ML-r²SCAN gives Fe13Rh (space group C2/m) a solar-weighted absorptance of an optically thick sample of 38 %.

ML-HSE06 + SOC predicts that Al0.125Ga0.875As/In0.1875Al0.8125As on GaAs(110) has a predicted bandgap of Al0.125Ga0.875As of 1.5 eV.